Learned estimates of DFT results for possibly hypothetical materials (not simulated directly)

Calculations on a (2-1-13)-oriented PdGeBr6 surface (space group R-3, No. 148) (from the bulk band edges) with ML-HSE06 yield an ionization energy of 7.42 eV.

Calculations on scandium gallium arsenide (ScGaAs2) (space group Pmc21, No. 26) with ML-r²SCAN yield a mean linear thermal expansion at 300 K of 6.1 ppm/K.